# Learned estimates of DFT results for known or invented materials (not first-principles results)

When Sn on As's site in MgAs4 (space group P41212) is calculated with ML-DD-RSH-CAM (remark: further charges may be stable), the (−/0) CTL below the CBM is 1.2 eV. When Zn on In's site in InGa2N3 (space group Cmc21) is calculated with ML-HSE06 (remark: further charges may be stable), the (−/0) CTL below the CBM is 1.9 eV. When V vacancy in Ca2V2O7 (space group P-1) is calculated with ML-r²SCAN with HSE06 band edges (remark: further charges may be stable), the (−/0) CTL below the CBM is 2.2 eV. We ran ML-DD-RSH-CAM on a Sn substitutional on As (Sn$_\text{As}$) in BeAs$_{2}$ (space group C2/c) (remark: further charges may be stable) and found that its (−/0) CTL below the CBM is 0.9 eV. When an O monovacancy (V$_\text{O}$) in Lu$_{2}$ZrO$_{5}$ (space group Cmcm) is calculated with ML-DD-RSH-CAM (remark: further charges may be stable), the (−/0) CTL below the CBM is 0.8 eV. We ran ML-r²SCAN with HSE06 band edges on a Cu substitutional on Zn (Cu$_\text{Zn}$) in Rb$_{2}$ZnH$_{4}$ (space group Pnma) (remark: further charges may be stable) and found that its (−/0) CTL below the CBM is 2.2 eV. We ran ML-r²SCAN+rVV10 with HSE06 band edges on Sb on Se's site in SrCaTe2Se3 (space group P21) (remark: further charges may be stable) and found that its (−/0) CTL below the CBM is 0.8 eV. We ran ML-DD-RSH-CAM on a Co substitutional on Mg (Co$_\text{Mg}$) in LiCa$_{3}$YMg$_{3}$SeS$_{7}$ (space group Cm) (remark: further charges may be stable) and found that its (−/0) CTL below the CBM is 1.0 eV. We ran ML-r²SCAN+rVV10 with HSE06 band edges on a Tm substitutional on Ba (Tm$_\text{Ba}$) in BaCuScTe$_{2}$Se (space group Cmcm) (remark: further charges may be stable; 4f levels left out) and found that its (−/0) CTL below the CBM is 0.0 eV. We ran ML-HSE06 on an Al substitutional on Ge (Al$_\text{Ge}$) in Ge(SeO$_{3}$)$_{2}$ (space group P2$_{1}$/c) (remark: further charges may be stable) and found that its (−/0) CTL below the CBM is 4.8 eV. We ran ML-HSE06 on an O monovacancy (V$_\text{O}$) in La$_{3}$AsO$_{3}$ (space group C2/m) (remark: further charges may be stable) and found that its (−/0) CTL below the CBM is 0.5 eV. When antisite O on the F sublattice (O$_\text{F}$) in SrZn(SiO$_{3}$)F$_{2}$ (space group P6$_{3}$/m) is calculated with ML-HSE06 (remark: further charges may be stable), the (−/0) CTL below the CBM is 4.5 eV.